crystal; space group; method; elastic constant (C12) [GPa]
orthorhombic Au5Pd3Ag4AlHf2; #36; ML-r²SCAN; 119
hexagonal Zn5V; #191; ML-r²SCAN; 68
monoclinic Pd4RuW; #12; ML-r²SCAN; 188
Y3HfNi2Ge8Pd6; Cm; ML-r²SCAN; 94